Estimates, from a fitted model

Subject: LaB<sub>2</sub>FO<sub>4</sub> ML-estimated volume per atom
Hi, the value is 11.46 Å³/atom.
Subject: Co<sub>2</sub>ZnO<sub>3</sub> ML-estimated formation enthalpy
Hi, the value is -1.36 eV/atom.